Approximate values from a learned model (not calculations):

We ran ML-HSE on RuRhSrO₆ in #149 and found that its reflectance R (hν < Eg) is 0.28.